# Learned estimates of DFT results for possibly hypothetical materials

With ML-r²SCAN+rVV10 with HSE06 band edges, we obtain for the InS (100)/MoSe2 (0001) heterojunction a valence offset (film less substrate) of -1.74 eV.